Rough figures, taken from calculations and perturbed at random

We ran approximate hybrid DFT (HSE06) on the F-La pair (F_O–La_Hf) in ferroelectric orthorhombic HfO2 (remark: the host may rearrange around F_O–La_Hf(+2); the host may rearrange around La_Hf(+2)) and found that its pair binding energy (Fermi level at the host's own trapped hole's level, positive means attraction) is -0.11 eV.

When interstitial Cr (Cr_i) diffusion in corundum Al2O3 (triply positive, unpaired electrons: 3) is calculated with approximate DFT (r2SCAN) (remark: 1 of the search's elastic bands or relaxations gave no result, which could hide a lower path), the ΔEm ([0 0 1] direction) is 2.77 eV.